# Properties predicted by machine learning for real and hypothetical materials (not first-principles results)

rhombohedral Y2Cu3Be in R3m by ML-r2SCAN → imaginary part of the dielectric constant at a wavelength of 633 nm 13.6
trigonal Nb3Si3SeI4Br9 in P3m1 by ML-r2SCAN + SOC → r²SCAN energy gap with spin-orbit interaction 1.13 eV
Ta2N(10-10) [P-31m] covered by Nb3Al2C(100) [P4132] by ML-r2SCAN+rVV10 → Φ(Nb3Al2C) − Φ(Ta2N) -0.23 eV
cubic K2LaFeO6 in Fm-3m by ML-r2SCAN+U → magnetic energy difference ΔE = E_other − E_FM (lowest-energy other order) 2 meV per magnetic atom